A machine-learned model estimated all of the following values to approximate the stated functional; they are not calculations or measurements. Some random noise has been added.

ML-r²SCAN+rVV10 puts the relaxed work of separation (cost per unit area of detaching the film, with the impurity on the more favourable face) for the Bi(0001)/ZnO(10-10) (wurtzite structure) interface after the addition of an amount of Si equivalent to 2.43 ML (remark: this method failed a lab check: a work of adhesion's change between two substrates) at 0.73 J m-2.
Evaluating the work of separation after relaxation for RuAl(110)/W-terminated WC(0001) (tungsten carbide structure) with a sheet density of 4.8e14 S atoms per cm² between film and substrate (remark: not checked against measurements) with ML-r2SCAN gives 1.3 J m-2.
Next is Al2O3(100) (β-gallia structure) coated with Sn(100), with F at an areal density of 4.1 nm^-2 at the boundary (remark: not checked against measurements), where ML-r2SCAN puts the work of separation after relaxation at 0.2 J m-2.
The short answer is that the ML-r2SCAN work of separation (relaxed, with the impurity staying on whichever surface gives the lower energy) for Ti(0001) on CaF2(111) (fluorite structure) with 13.5 atoms/nm² of N between them (remark: not checked against measurements) is about 0.06 J m-2.
Property: interfacial work of separation (both surfaces relaxed, impurity retained by the one that binds it more strongly); system: the W(110)/TaN-terminated Ta2N(10-11) (ε-Fe2N structure) interface after the addition of O at a dose of 3.5e14 cm^-2 (remark: not checked against measurements); ML-r2SCAN value: 2.41 J m-2.
